Within ML-r²SCAN with hybrid band edges, amorphous Si0.7Sn0.3O2 on InGaAs2 (remark: a learned potential made the glass; this method failed a lab check) is found to have an electron barrier of 2.13 eV.